A fitted model's guesses for real and hypothetical materials.

compound & theory & remark & n-SBH [eV] \\
\hline
TiTe$_2$/ML BiOCl & ML-r²SCAN+rVV10 with HSE06 band edges & this method failed a lab check & 0.31 \\
monolayer GaSe on RuAl(110) & ML-r²SCAN+rVV10 with HSE06 band edges & this method failed a lab check & 1.00 \\
NiTe$_2$/ML Bi$_2$Te$_3$ & ML-r²SCAN+rVV10 with HSE06 band edges & this method failed a lab check & -0.44 \\
HfSiS/ML ZrS$_2$ & ML-r²SCAN+rVV10 with HSE06 band edges & this method failed a lab check & 0.26 \\
monolayer GeSe on Au(110) & ML-r²SCAN+rVV10 with HSE06 band edges & this method failed a lab check & 0.95 \\
Os(10$\bar{1}$0)/ML α-In$_2$Se$_3$ (tetrahedral In down) & ML-r²SCAN+rVV10 with HSE06 band edges & this method failed a lab check & 0.22 \\
Sc(0001)/ML MoSe$_2$ & ML-r²SCAN+rVV10 with HSE06 band edges & this method failed a lab check & 0.71 \\
Cd(10$\bar{1}$0)/ML PtTe$_2$ & ML-r²SCAN+rVV10 with HSE06 band edges & this method failed a lab check & 0.66 \\